Estimates, from a fitted model

# ML-estimated thermal conductivity [W/(m K)]; ML-estimated Debye temperature θ_D [K]; ML-estimated average volume per atom [Å³ per atom]; ML-estimated polycrystalline bulk modulus [GPa]
ZrMnBi (F-43m) | 6.3 240 21.6 82
SrZn2V2O8 | 1.7 360 14.16 65
Se2O5F2 | 2.1 210 15.11 15.1
GeS1.93Te0.07 | 2.9 230 25.2 20.0
NdAgSO | 1.8 280 18.06 83
Dy2ScTaO7 | 1.2 460 12.70 163
CeH4(NF)2 | 2.4 380 9.77 42.3
K3NbS4 | 1.3 200 29.1 19.2
Cu0.06Ag0.09Bi2Se3 | 0.64 160 28.4 39.9
Ca7Zn2I3N5 | 2.1 310 21.3 59
Li6MoN4 | 5.4 600 10.02 71
SmGeTe | 13 260 25.7 67
VCoSn | 11 400 16.19 136
KGdF3.9Cl0.1 | 2.7 320 15.36 61
Zr0.99V0.01O2 | 7.4 590 11.37 177
Ba0.9Ca0.1F2 | 3.1 290 18.79 59
Ge6Pt9N20 | 34 410 11.65 203
Fe1.977As0.0112P0.0028O3 | 10 580 10.14 211
Na5AgSn2Se7 | 0.55 180 27.0 23.0
MoNb2S8 | 2.6 260 22.0 26.9
CaZrTeO6 | 5.7 470 13.31 112
AlV3S9 | 2.3 330 19.19 48.4
Cd0.03Zn0.97Te | 7.5 220 28.2 49.7
TlGeI4Br | 0.34 100 39.3 11.8
W3Se4Cl | 3.8 180 21.4 44.0
AgY(MoO4)2 | 1.8 320 13.28 97
F3I | 1.1 170 17.30 13.5
ErInIr4 | 7.3 240 17.16 225
Na2Ge3As3 | 2.4 250 24.0 34.3
LiEuS4Si | 1.8 270 21.5 43.0
Sc0.3Yb1.7Si2O7 | 4.0 510 12.34 153
Sr4ScTaPt3O14 | 1.8 360 12.93 146